Neural-network predictions (not calculations).

compound; functional; remark; work of separation per unit area [J/m2]
Im-3m Li(100) on F-43m Li2AgSb(110); ML-r2SCAN+rVV10; this method failed a lab check; 1.15
film of cubic SrCl₂ (111) on cubic AgI (111)B; ML-r2SCAN+rVV10; this method failed a lab check; 0.25
film of tetragonal Pt₂Si (112) on cubic Pt (110); ML-r2SCAN+rVV10; this method failed a lab check; 3.87
film of rhombohedral Sb (0001) on hexagonal SrAs (101̄0); ML-r2SCAN+rVV10; this method failed a lab check; 0.75